These calculated values have been blurred a little, so none is exact.

Going by approximate r2SCAN, the migration barrier (in all three dimensions) for diffusion of Zr-site Sn via Zr vacancies in ZrN (Fm-3m, rock-salt) should be about 4.23 eV.
For N_{i} diffusion in TaLiO3 (R3c, rhombohedral, 3+ charge state), the migration barrier (within the (0 0 1) plane) at the approximate r2SCAN level of theory is 0.53 eV.
The approximate r2SCAN number for the migration barrier (in all three dimensions) of La_{i} diffusion in GaP (F-43m, zinc-blende, 3+ charge state) is 1.26 eV.
Turning to diffusion of N-site O via N vacancies in BN (P63/mmc, hexagonal, 2+ charge state) (remark: The guest and the vacancy have formal charges of one sign, so they may repel, and be kept together only by the definition; At the highest saddle the closed shell isn't the lowest electronic state), the approximate HSE06 migration barrier (within the (0 0 1) plane) amounts to 6.4 eV.
Approximate r2SCAN puts the migration barrier (within the (0 0 1) plane) for La migration by the interstitial mechanism in LiTaO3 (R3c, rhombohedral, charge +3) at about 4.30 eV.
Turning to Be migration by the interstitial mechanism in Ga2O3 (C2/m, β-phase, charge +2), the approximate HSE06 migration barrier (along [0 1 0]) amounts to 1.22 eV.
The value we adopt for the approximate HSE06 migration barrier (in all three dimensions) of In migration by the interstitial mechanism in ZnS (F-43m, zinc-blende, charge +1) is 0.27 eV.
